Estimates, from a fitted model

For each compound: ML-estimated incompressibility [GPa]; ML-estimated Debye temperature [K]; ML-estimated coefficient of thermal conductivity [W/(m K)]; ML-estimated formation enthalpy [eV/atom]
CrI3O9 = 42 274 1.8 -0.66
Al0.1Ga3.9Bi2O9 (space group Pbam) = 100 390 3.6 -1.9
Ca2Pb2EuNi3O8 = 110 337 2.2 -2.0
HoIr0.3Rh1.7 = 170 276 16 -0.74
Si7Ni8P (space group P-1) = 170 459 26 -0.45
CsSiSN = 29 199 1.9 -1.2
CsCHN = 15 145 1.5 -0.27
Pd4Sb5.45Sn6.55 = 80 219 20 -0.37
Mn(ClO4)2 = 21 286 2.2 -0.39
SrV2(PS5)2 = 30 264 1.2 -0.9
Ir0.19Os0.81 = 390 454 78 -0.04
As6S = 27 217 4.8 -0.04
BiS = 40 165 0.9 -0.30
LaAl2Ru2 = 110 288 17 -0.56
C3K = 27 282 13 0.11
BaCuAsF = 63 265 1.8 -1.9
Hf2N2O = 210 403 10 -2.5
CaH4SeO6 = 40 357 1.4 -1.5
CoCl3 = 23 228 1.9 -0.9
Eu0.08La0.92Pd3 (space group Pm-3m) = 120 271 38 -0.79
CoAlO3 = 240 740 11 -2.4
Sm2SnO4 = 90 313 1.9 -3.1
BaSb = 31 177 1.4 -1.1
B0.3Zr0.7Cl3.4 = 13 174 1.1 -1.8
GdAu5 = 120 169 41 -0.39
Ba2TlCu4Ge6S5 = 56 269 1.0 -0.61
TaMn3 = 170 385 12 -0.12
LiB2Pt = 160 398 46 -0.42
CaTi3Be3S10 = 68 409 1.3 -1.4
BaCoSi3 = 79 401 17 -0.42
BaCd3Sn2 = 40 194 3.8 -0.34
Fe2.7Na0.3N1.08 = 150 417 9 -0.10